At the ML-G0W0 with spin-orbit coupling level, trigonal Hg₃Te₂S [P3m1, trigonal] shows an estimated band gap of 0.00 eV.

At the ML-r2SCAN meta-GGA level, V₃Hf/HfO₂ (remark: a learned potential made the glass) shows a unrelaxed work of separation of 3.82 J/m².

At the ML-r2SCAN meta-GGA level, monoclinic Hf₈Ga₂Bi₂NO₃ [P2₁/m, monoclinic] shows an estimated band gap of 0.00 eV.

According to ML-r2SCAN meta-GGA, a-Ga₄₁.₃O₅₂.₃N₆.₅ (remark: a learned potential made the glass) has an estimated gap with tail states of 2.70 eV.

According to ML-r2SCAN+rVV10, an Y₃TaO₇ (100)/4H SiC (112̄0) stack (remark: this method failed a lab check) has a work of separation of 1.57 J/m².

At the ML-HSE06 with spin-orbit coupling where it matters, averaged at 300 K, over all directions level, orthorhombic germanous chloride [Cccm, orthorhombic] (carriers: holes) shows a mean hole mass in HSE06 of 0.99 mₑ.

According to ML-r2SCAN+rVV10 with HSE06 band edges, Ni (111) on Zr-terminated orthorhombic perovskite-type CaZrO₃ (010) has an electron barrier of 2.45 eV.

At the ML-r2SCAN meta-GGA level, the (011) surface plane of orthorhombic Cu₂Tl [Cmcm, orthorhombic] shows a surface energy of 0.62 J/m2.

At the ML-r2SCAN meta-GGA level, the (101̄2) surface plane of hexagonal Co₃Ni₂BeGe₃ [P6₃/mcm, hexagonal] shows a surface energy of 1.31 J/m2.

At the ML-r2SCAN+rVV10 level, the (210) surface plane of orthorhombic ordered Mg₀.₇₅Cd₀.₂₅O [Pmn2₁, orthorhombic] shows a surface energy of 1.50 J/m2.

At the ML-HSE06 hybrid DFT level, the (011̄2) surface plane of rhombohedral AgVF₆ [R3̄m, rhombohedral] (from the bulk band edges) shows an ionization energy of 9.09 eV.

According to ML-r2SCAN meta-GGA, amorphous Si47Al35Ta18 oxide (remark: a learned potential made the glass) has a formation energy of -2.97 eV/atom.

At the ML-r2SCAN+rVV10 level, Co (0001) on B-terminated aluminium diboride-type NbB₂ (0001) (remark: this method failed a lab check) shows a work of separation of 4.35 J/m².

At the ML-HSEsol level, monoclinic ordered CaMgTe₀.₅Se₁.₅ [C2, monoclinic] shows an electronic permittivity of 4.18.

According to ML-r2SCAN meta-GGA, Ti6Co3Ru2O16 [P4mm] has a shear modulus of 77 GPa.

At the ML model of a dielectric-dependent hybrid + spin-orbit coupling level, BiScO3/AgTaO3 on SrZr0.5Sn0.5O3(001) (remark: this method failed a lab check) shows an electron barrier from the first layer into the second of -0.26 eV.